A fitted model's guesses for known or invented materials (not calculations)

Q: What does an ML model of a dielectric-dependent hybrid with spin–orbit coupling give for the SrHfO3/LaScO3 heterojunction (substrate: PrScO3(001)) (remark: this method failed a lab check)?
A: The valence-band offset (SrHfO3 minus LaScO3) is -0.54 eV.

Q: What does an ML model of a dielectric-dependent hybrid with spin–orbit coupling give for the AgNbO3/AgSbO3 heterojunction (substrate: PbSn0.75Ti0.25O3(001)) (remark: this method failed a lab check)?
A: The valence-band offset (AgNbO3 minus AgSbO3) is 0.12 eV.

Task: estimate the ML model of a dielectric-dependent hybrid with spin–orbit coupling result for the YGa0.75Lu0.25O3/PbTiO3 heterojunction (substrate: LSAT(001)) (remark: this method failed a lab check).
Answer: valence-band offset (YGa0.75Lu0.25O3 minus PbTiO3) -1.26 eV

Q: What does an ML model of a dielectric-dependent hybrid with spin–orbit coupling give for Y0.5Bi0.5Al0.5Lu0.5O3/KNbO3 on CaZrO3(001) (remark: this method failed a lab check)?
A: The valence-band offset (Y0.5Bi0.5Al0.5Lu0.5O3 minus KNbO3) is 0.80 eV.

Task: estimate the ML model of a dielectric-dependent hybrid with spin–orbit coupling result for the PbZr0.5Hf0.5O3/KTaO3 heterojunction (substrate: Ba0.5Pb0.5ZrO3(001)) (remark: this method failed a lab check).
Answer: valence-band offset (PbZr0.5Hf0.5O3 minus KTaO3) 0.57 eV

Task: estimate the ML model of a dielectric-dependent hybrid with spin–orbit coupling result for Ba0.5Sr0.5TiO3/BiInO3 on KNbO3(001) (remark: this method failed a lab check).
Answer: valence-band offset (Ba0.5Sr0.5TiO3 minus BiInO3) -0.56 eV

Task: estimate the ML model of a dielectric-dependent hybrid with spin–orbit coupling result for LaLuO3/BaTiO3 on PbZrO3(001) (remark: this method failed a lab check).
Answer: valence-band offset (LaLuO3 minus BaTiO3) -0.06 eV

Q: What does an ML model of a dielectric-dependent hybrid with spin–orbit coupling give for the Ca0.5Pb0.5TiO3/Na0.5Ag0.5TaO3 heterojunction (substrate: LaAlO3(001)) (remark: this method failed a lab check)?
A: The valence-band offset (Ca0.5Pb0.5TiO3 minus Na0.5Ag0.5TaO3) is 0.84 eV.

Task: estimate the ML model of a dielectric-dependent hybrid with spin–orbit coupling result for the PbTiO3/YInO3 heterojunction (substrate: SrTiO3(001)) (remark: this method failed a lab check).
Answer: valence-band offset (PbTiO3 minus YInO3) 1.00 eV

Task: estimate the ML model of a dielectric-dependent hybrid with spin–orbit coupling result for the SrSnO3/AgTaO3 heterojunction (substrate: SrTiO3(001)) (remark: this method failed a lab check).
Answer: valence-band offset (SrSnO3 minus AgTaO3) -1.26 eV

Task: estimate the ML model of a dielectric-dependent hybrid with spin–orbit coupling result for the β-AlGaO3/β-Al0.25In0.25Ga1.5O3 heterojunction (substrate: β-Ga2O3(001)) (remark: this method failed a lab check).
Answer: valence-band offset (β-AlGaO3 minus β-Al0.25In0.25Ga1.5O3) -0.12 eV

Q: What does an ML model of a dielectric-dependent hybrid with spin–orbit coupling give for β-Al0.25Ga1.75O3/β-Al1.25In0.25Ga0.5O3 on β-AlGaO3(001) (remark: this method failed a lab check)?
A: The valence-band offset (β-Al0.25Ga1.75O3 minus β-Al1.25In0.25Ga0.5O3) is 0.16 eV.